Surrogate-model predictions for materials that may not exist.

[ML-RPBE] (110) Mg2ScSnPt surface (space group Pmmn): ΔE_N (RPBE) = -0.6 eV
[ML-BEEF-vdW, on RPBE's structures] (001) CaYRu4Si4 surface (space group P4mm): BEEF-vdW oxygen adsorption energy E_ads = -1.3 eV
[ML-r²SCAN] (110) Li2BaGa3 surface (space group Cmcm): energy of adsorption of NH3 (r²SCAN meta-GGA) = -0.7 eV
[an ML model of the study of adsorption in HSE06+D4 (starting from r2SCAN's structures)] (120) Cr6Ga2CN surface (space group Pmmm): energy change on hydrogen adsorption using the HSE06 hybrid functional with Grimme's D4 dispersion = -0.8 eV
[an ML model of the study of adsorption in HSE06+D4 (starting from r2SCAN's structures)] (100) Zr3NbC4 surface (space group Pm-3m): energy change on oxygen adsorption using the HSE06 hybrid functional with Grimme's D4 dispersion = 0.0 eV
[ML-r²SCAN] (110) Ti5Se4 surface (space group I4/m): meta-GGA (r2SCAN) adsorption energy for *H = -0.1 eV
[ML-r²SCAN] (01-14) Sc15MgC8 surface (space group P3m1): energy of adsorption of NH3 (r²SCAN meta-GGA) = -1.3 eV
[ML-RPBE] (001) SrMoSe4 surface (space group C2/m): NH3 adsorption energy (RPBE) = -0.5 eV